Estimates for ideal, clean interfaces

{"compound": "cubic ZrMo2(111)/tetragonal MoSi2(110)", "method": "ML-r2SCAN+rVV10", "work of separation [J/m²]": 4.7}
{"compound": "trigonal Sb2Te(0001)/cubic RuAl(110)", "method": "ML-r2SCAN+rVV10", "work of separation [J/m²]": 1.77}